Surrogate-model predictions for possibly hypothetical materials (not first-principles results):

ML-HSE06 gives CaCu3Fe2Sb2O12 (space group Pn-3, no. 201) an ε_inf of 4.86.
ML-HSE06 gives NOF3 (space group Pa-3, no. 205) an ε_inf of 1.88.
ML-r²SCAN+U+rVV10 and HSE06 predicts that RbNaMoF6 (space group P-31c) has an ε_inf of 1.98.
ML-HSE06 gives RaWNF5 (space group Pmn2_1, no. 31) an ε_inf of 2.60.
ML-r²SCAN and r²SCAN+rVV10 gives In3AsSe2S (space group Pmn21) an ε_inf of 7.54.
ML-r²SCAN gives ScAl2F9 (space group P321) a r2SCAN-calculated ε_inf of 1.97.
ML-r²SCAN predicts that MgGa2O4 (space group P2_1, no. 4) has a r2SCAN-calculated ε_inf of 3.15.
ML-HSE06 gives Sr4V4O11 (space group C2) an ε_inf of 5.01.
ML-PBEsol+U predicts that MgNiV2O7 (space group C2, no. 5) has an ε_inf of 4.51.
ML-HSE06 gives Zn3SeS2 (space group I-43m, no. 217) an ε_inf of 5.44.
ML-r²SCAN gives Li2Al2Te2Mo3O18 (space group P-1) a r2SCAN-calculated ε_inf of 4.19.
ML-HSE06 gives C12H12N6O4 (space group P-1, no. 2) an ε_inf of 2.97.
ML-r²SCAN predicts that Pr4NSe3Cl3 (space group P6_3mc, no. 186) has an ε_inf of 5.71.
ML-r²SCAN and r²SCAN+rVV10 predicts that Cd2In4GeS9 (space group P4_332, no. 212) has an ε_inf of 7.44.
ML-r²SCAN+U and HSE06 gives Na2CoGeO4 (space group Cc, no. 9) an ε_inf of 2.79.
ML-HSE06 predicts that CrO3 (space group Ama2, no. 40) has an ε_inf of 3.51.